| Formula | Space group | Method | Result |
|---|---|---|---|
| Zr6In3Sn4Bi4 | P-62m | ML-r2SCAN | ratio of bulk to shear moduli (K/G) 3.1 |
| Au5Ge | P4/mmm, No. 123 | ML-r2SCAN | absorption cross section per unit volume of a small sphere in water from 400 to 700 nm 20 μm²/μm³ |
| LaMgInSe3 | Cmcm | ML-r2SCAN+rVV10 | estimated smallest direct band-gap energy Eg,dir 2.1 eV |
| CoSnSi2 | Pmmn, No. 59 | ML-r2SCAN | estimated Eg^SOC 0.0 eV |